Surrogate-model predictions

Calculations on cubic RuAl (111) on a trigonal PtSe2 (0001) substrate with ML-r2SCAN+rVV10 yield a W_sep of 1.9 J m⁻².

With ML-r2SCAN+rVV10, we obtain for hexagonal Ru (10-11) on a trigonal Ag2F (10-10) substrate a W_sep of 2.2 J m⁻².

Calculations on C15 NdPt2 (110) on a rutile RuO2 (100) substrate with ML-r2SCAN+rVV10 yield a W_sep of 3.4 J m⁻².

With ML-r2SCAN+rVV10, we obtain for fcc Cu (110) on a rhombohedral SnSb2Te4 (0001) substrate (remark: this method failed a lab check: work of separation) a W_sep of 1.2 J m⁻².

With ML-r2SCAN+rVV10, we obtain for Fm-3m Cu(111) on R-3c InF3(11-20) (remark: this method failed a lab check: work of separation) a W_sep of 0.6 J m⁻².

Calculations on tetragonal AlInP2 (100) [zincblende (110)] on a trigonal Si3N4 (10-10) substrate with ML-r2SCAN+rVV10 yield a W_sep of 2.1 J m⁻².

With ML-r2SCAN+rVV10, we obtain for hexagonal Hf5Ge3 (0001) on a cubic Si (111) substrate (remark: this method failed a lab check: work of separation) a W_sep of 3.3 J m⁻².

With ML-r2SCAN+rVV10, we obtain for cubic V3Ge (110) on a tetragonal Ta4N5 (001) substrate a W_sep of 4.2 J m⁻².

Calculations on CrB-type TaB (010) on a tetragonal CuBSe2 (101) substrate with ML-r2SCAN+rVV10 (remark: this method failed a lab check: work of separation) yield a W_sep of 3.1 J m⁻².

Calculations on rutile RuO2 (100) on a rhombohedral LaCuO2 (01-12) substrate with ML-r2SCAN+rVV10 (remark: this method failed a lab check: work of separation) yield a W_sep of 1.1 J m⁻².

Calculations on I4/mmm TiAl3(001) on Pm-3m TmAu(100) with ML-r2SCAN+rVV10 yield a W_sep of 3 J m⁻².

With ML-r2SCAN+rVV10, we obtain for hexagonal Hf (10-10) on a cubic SrO (100) substrate (remark: this method failed a lab check: work of separation) a W_sep of 1.5 J m⁻².